Sr2Al3Cu2Ru2Pt (C2/m, no. 12) by ML-r²SCAN → Drude plasma frequency 3.21 eV
Sr0.5Ca0.5TiO3/CaSnO3 heterojunction, pseudomorphic on SrTiO3(001) by an ML model of a dielectric-dependent hybrid + spin-orbit coupling (remark: this method failed a lab check) → band offset CBM(CaSnO3) − CBM(Sr0.5Ca0.5TiO3) 0.56 eV
amorphous Si84Mg16 oxide by an ML model of a learned potential → mass density 2.27 g/cm3
cubic CdS(110)/6H SiC(0001)A, fit 2 by ML-r2SCAN+rVV10 with HSE06 band edges → band offset VBM(CdS) − VBM(SiC) -0.17 eV
Cs2CdVF6 (Fm-3m, no. 225) by ML-r2SCAN+U → me* 0.46 m_0
Cmcm CaPtO3(010) on Cmcm InBr(010) by ML-r2SCAN+rVV10 with HSE06 band edges → band offset VBM(CaPtO3) − VBM(InBr) -1.27 eV
tetragonal BaHCl(001) deposited on rhombohedral LaCuO2(01-12) by ML-r2SCAN+rVV10 (remark: this method failed a lab check) → work of separation 0.48 J m⁻²
KRb7Sr8V8S32 (P21/m, no. 11) by ML-HSE → estimated E_gap 2.41 eV